README: all listed values are machine-learned estimates of what the stated method would give and should not be cited as calculations or measurements. Some random noise has been added.

For the dopant-decorated vacancy MgSbV in diamond-cubic germanium (remark: all defects neutral), the cumulative binding energy expected from ML-predicted HSE06 is 3.5 eV.
Using ML-predicted HSE06, we find that the interstitial-to-cluster binding energy for α-Ge containing chlorine at an interstitial site attached to the dopant-decorated vacancy SiV (remark: all defects neutral) is 3.18 eV.
Within the ML-predicted HSE06 approximation, the E_bind (neutral pair from neutral constituents, positive = bound) for Sr_Ge–Hf_i in zinc-blende Si0.5Ge0.5 (an ordered alloy) takes the value 2.7 eV.
In ML-predicted HSE06, the interstitial trapping energy (energy before capture minus energy after, neutral charge states throughout) associated with an interstitial tungsten atom attached to a dopant-vacancy complex of composition In4V in diamond-cubic Ge is about 1.9 eV.
This section concerns the Zr_i defect added to the dopant-decorated vacancy Sn4V in diamond cubic elemental silicon (Fd-3m, no. 227), whose interstitial binding energy (relative to the existing neutral cluster and a distant neutral interstitial, positive if bound) in ML-predicted HSE06 is about 1.16 eV.
The ML-predicted HSE06 result for the binding energy (positive if they attract) (between neutral defects) of the tin-sodium pair (Sn(Ge)–Na(i)) in zincblende SiGe (alloy in an ordered configuration) is 0.0 eV.
ML-predicted HSE06 predicts the binding energy (positive if they attract) (between neutral defects) for a F dopant on a Si site paired with a Mn interstitial in zinc-blende Si0.5Ge0.5 (alloy with ordered site occupancy) to be 2.5 eV.
Density functional theory with ML-predicted HSE06 puts the binding energy E<sub>b</sub> for neutral defects (energy cost of separating the pair) for the complex formed by a silver substitutional on silicon and a calcium substitutional on silicon in zincblende Si<sub>0.5</sub>Ge<sub>0.5</sub> (F-43m, ordered alloy structure) at about 0.8 eV.
If ML-predicted HSE06 is used for Hf_i-Zn_Si in diamond cubic Si, the resulting binding energy E_b (energy released on pairing) for neutral defects is about 2.3 eV.
With exchange and correlation described by ML-predicted HSE06, the binding energy (positive = bound) for neutral defects for Cl_{Ge}-Mo_{Ge} in Ge is 1.4 eV.
For the lanthanum-tungsten pair (La_Ge–W_Ge) in α-Ge, the binding energy (neutral defects, energy cost of separating the pair) at the ML-predicted HSE06 level of theory is 1.83 eV.
ML-predicted HSE06 | a Mo substitutional neighboring a Bi substitutional in diamond cubic Si (Fd3̄m, no. 227) | pair binding energy for neutral defects (positive means attraction) | 1.5 eV
